Formula, Symmetry, Case, Theory, CBM effective mass [m_e]
CoTi2ZrMgO7, "P-1, #2", -, ML-r2SCAN+rVV10, 5.9
Ni3Cu2TeO8, "C2/m, #12", -, ML-r2SCAN+U, 5.9
Rh2ScLi3O6, "C2/m, #12", -, ML-r²SCAN, 1.78
Ta3NaO8, "C2/m, #12", -, ML-r2SCAN+U, 1.16
W2Tl2O7, "P-1, #2", -, ML-r2SCAN+U, 2.9
GeSe2O6, "P2_1/c, #14", -, ML-r²SCAN, 1.39
Ca2MgCdS4, P2/m, -, ML-r2SCAN+rVV10, 0.43
LiRb2CsBr4, "Cmcm, #63", -, ML-r2SCAN+rVV10, 0.40
Ge2CdO6S, "P-1, #2", -, ML-r²SCAN, 0.95
Cd5TeSe4, P3m1, -, ML-r2SCAN+rVV10, 0.106
Pb2GaNaBr16, "C2/c, #15", -, ML-r2SCAN+rVV10, 2.63
SrLiBS3, "Pnma, #62", carriers: electrons, "ML-HSE06 with spin-orbit coupling where it matters, over all directions", 0.94
CaCs2I2Br2, "I4/mmm, #139", -, ML-r2SCAN+rVV10, 0.42
C10H8Hg2N6S4, C2/c, -, ML-r2SCAN+rVV10, 2.70
CuBa2TeO6, "P-1, #2", -, ML-r²SCAN, 6.1
Ba2Cu7P6O24, "P-1, #2", -, ML-r²SCAN, 21.7